## Ba3H5Cl [No. 63]
ML-r²SCAN + spin-orbit coupling results
spin-splitting parameter α of the valence band: 0.0000 eV Å

## La3Y3Ag2Sn2Se14 [No. 62]
ML-r²SCAN + spin-orbit coupling results
spin-splitting parameter α of the valence band: 0.0000 eV Å